These calculated values have been blurred a little, so none is exact

According to approximate HSE06, a Si–As defect pair (Si_Ga–As_Ga) in gallium monoarsenide has a (+2/+1) thermodynamic transition level above the valence band edge of 0.47 eV.